Machine-learning estimates, not calculations

estimated r²SCAN+rVV10 predicts that Na(110) on Bi2Te3(0001) (remark: this method failed a lab check: work of separation) has an interface separation energy of 0.77 J m-2.
estimated r²SCAN+rVV10 predicts that Zr3Te(110) on YTaO4(001) (remark: this method failed a lab check: work of separation) has an interface separation energy of 2.28 J m-2.